Machine-learning estimates, not calculations

With estimated HSE06, we obtain for the first-neighbour pair formed by F at a site normally held by N and the As-on-N substitution in wurtzite GaN a binding energy associated with As_N(0) + F_N(0) → As_N–F_N(0) of 0.84 eV.
Calculations on Sr on Cu's site next to Zr on Cu's site in cuprite Cu2O with surrogate HSE06 yield a pair binding energy at total charge +1 of 0.37 eV.
Calculations on a complex of interstitial F and the Ag-on-Si substitution at nearest-neighbour separation in α-quartz SiO2 with ML-estimated HSE06 yield a reaction energy gain for Ag_Si(-1) + F_i(-1) → Ag_Si–F_i(-2) of 0.74 eV.
With estimated HSE06, we obtain for the nearest-neighbour pair of C substituting for N and one Cu atom in an interstitial position in c-BN (remark: shallow levels aren't counted) a transition level above valence band (0/-2) of 5.67 eV.
With ML-predicted HSE06, we obtain for the nearest-neighbour pair of Fe at a site normally held by La and Ti at a site normally held by La in rhombohedral LaAlO3 (R-3c) (remark: shallow levels aren't counted) a thermodynamic charge transition level (+1/0) from the valence band of 2.43 eV.
Calculations on the P-on-Zr substitution as a nearest neighbour of Ga at a site normally held by O in HfZrO4 (Pc) (an ordered alloy) with ML-predicted HSE06 (remark: shallow levels aren't counted) yield a transition level for +4/+2 relative to the VBM of 2.66 eV.
Calculations on Mg on Si's site next to Zn on Si's site in β-Si3N4 with ML-estimated HSE06 yield a neutral binding energy of 1.01 eV.
Calculations on N on the O sublattice paired with Re on the In sublattice at nearest-neighbour distance in bixbyite In2O3 with ML-estimated HSE06 yield a stabilization energy of the pair in N_O(+2) + Re_In(+3) → N_O–Re_In(+5) of -0.39 eV.
Calculations on Au_i carrying total charge +3 in YF3 (Pnma) (orthorhombic) with ML-r2SCAN yield a long-range migration barrier of 2.07 eV.
Calculations on Zr at an Al site next to a Cu interstitial in α-Al2O3 with ML-predicted HSE06 yield a binding energy for Zr_Al(+1) + Cu_i(+2) → Zr_Al–Cu_i(+3) of -0.69 eV.
Calculations on P(i) in charge state +5 in 4H-SiC with ML-estimated r2SCAN yield a migration barrier of 2.83 eV.
With ML-estimated HSE06, we obtain for the nearest-neighbour pair of a single Mg atom replacing Hf and the F_i defect in polar orthorhombic HfO2 (remark: shallow levels aren't counted) a ε(-1/-3) above the valence band maximum of 1.87 eV.
Calculations on the N interstitial next to Li at a site normally held by Al in wurtzite AlN (P63mc) with ML-estimated HSE06 (remark: shallow levels aren't counted) yield a ε(+3/+2) measured down from the conduction band edge of 5.48 eV.
With ML-HSE06, we obtain for Cr at an interstitial site with a vacant Si site as its nearest neighbour in diamond cubic Si (Fd-3m) a binding energy (positive if they attract) (v_Si(-1) + Cr_i(+1) → v_Si–Cr_i(0)) of 2.44 eV.
With estimated HSE06, we obtain for the Ga-on-F substitution with one F atom in an interstitial position as its nearest neighbour in CaF2 (Fm-3m) a binding energy, neutral complex from neutral partners of 4.68 eV.
With ML-estimated HSE06, we obtain for Si_Zn with a neighbouring V_Zn, q = -2 in wurtzite ZnO a migration barrier of 2 eV.